ML estimates for real and hypothetical materials:

[ML-r2SCAN] amorphous Fe96Mg4 oxide (remark: a learned potential made the glass): static dielectric constant = 15.2
[ML-r²SCAN with HSE06's shift] amorphous Ca26Te64Se10 (at.%) (remark: a learned potential made the glass; this method failed a lab check): estimated Tauc gap = 1.13 eV
[ML-r2SCAN] tetragonal Au6CrMg (No. 123): estimated band gap = 0.00 eV
[ML-r2SCAN] KNaAl2P4S12 (C2), at 300 K: isotopically pure lattice thermal conductivity = 1.18 W/(m K)